Approximate values: calculated results with some random noise added.

For migration of the Nb_{W}–V_{W} pair in wolfram, approximate r²SCAN gives the 3D migration barrier as about 1.42 eV.
For gold interstitial migration in orthorhombic yttrium trifluoride (q=+3), we find the approximate HSE 3D migration barrier to be 1.4 eV.
Modelling migration of the Mg_{B}–V_{B} pair in zinc-blende boron monoarsenide (q=-4) (remark: The guest and the vacancy have formal charges of one sign, so they may repel, and be kept together only by the definition; The r2SCAN search in 216 sites also met a path whose top is at only about 3.3 eV; The program warned of excitonic_instability at the lowest form or on the highest hop, so an electronic state may not be the lowest; At the highest saddle the closed shell isn't the lowest electronic state; In r2SCAN a state with 2 unpaired electrons is lower at the lowest form or the saddle, and no path was calculated in it) with approximate HSE, one finds that the 3D migration barrier is 4.04 eV.
The approximate HSE functional places the 3D migration barrier for chlorine interstitial migration in cadmium(II) telluride (q=+1) at about 0.88 eV.
